Estimated by a model fitted to DFT

Ti₂C(110) on top of SnS(100) was studied in ML-r2SCAN+rVV10 (remark: this method failed a lab check: work of separation), where its work of separation equals 2.5 J/m².
SrSe(100) on top of GeAsSe(001) was studied in ML-r2SCAN+rVV10, where its work of separation equals 0.3 J/m².